Estimates, from a fitted model

Columns: ML-estimated heat of formation [eV/atom]; ML-estimated volume per atom [Å³]
PuIr2O6 -1.72 11.93
AmI3 -1.48 38.4
PuMg6Pt4 -0.74 18.48
HfTh2 -0.12 29.5
U17Si4 -0.19 19.90
ThTeO5 -2.44 13.41
Li2U2O7 -3.07 12.61
Co(PaO3)2 -3.28 12.93
Pu3Ge -0.56 23.3
ThMn2O -1.52 15.94
Ag2NpO4 -1.81 14.49
ThNb -0.04 25.3
ThPt3 -1.05 18.37
CaNa4O6U -2.67 13.50
Pa2H -0.17 18.48
PuWO5 -2.78 14.10
As3Th -0.86 22.7
U2GeH4O10 -2.24 12.77
U2.09Ti0.91O6 -3.59 12.92
Tm2Pa2Cd3Ge3O17 -2.73 13.21
K2ThF6 -3.86 15.72
Cs2US4 -1.60 32.7
U4Pt -0.28 21.5
TiTh -0.06 25.3
ThTe2 (Pnma) -1.40 31.0
Rb2AcSCl9 -1.71 30.1
PtPu -1.01 22.0
U2.21Ti0.79O6 -3.60 13.15
PuSb5 (P6/mmm) -0.37 28.1
PuTaAl (Cmcm) -0.29 20.1
ErPuAl7Fe5Pt -0.48 15.43
Am2S3 -2.18 22.3